Rough figures, taken from calculations and perturbed at random

Crystal; Space group; System; Functional; Remark; Result
cuprite Cu2O; -; Zn(Cu)–Zn(Cu) complex; approximate HSE06; -; (+/0) thermodynamic transition level below the conduction band edge 1.43 eV
GaN; -; B(Ga)–V(N) complex; approximate HSE06; -; (3+/+) thermodynamic transition level below the conduction band edge 2.21 eV
rutile (TiO2); -; Mg(Ti)–Mg(Ti) complex; approximate HSE06; "sensitive to the host's soft mode; the host may rearrange around Mg_Ti–Mg_Ti(0); Mg_Ti–Mg_Ti(-4) may not be converged"; (0/4-) thermodynamic transition level below the conduction band edge 2.39 eV
orthorhombic HfO2; Pca21; Mg(Hf)–Ti(Hf) complex; approximate HSE06; the host may rearrange around Mg_Hf–Ti_Hf(0); (0/2-) thermodynamic transition level below the conduction band edge 4.79 eV